ML-r2SCAN+rVV10 with HSE06 band edges gives a lead-on-sulfur antisite (Pb_{S}) in Sr₃PbS₄ in R3̄m, #166 (growth conditions most conducive to defect formation) (remark: further charges may be stable) a defect formation energy E^f for a mid-gap Fermi level of 3.10 eV.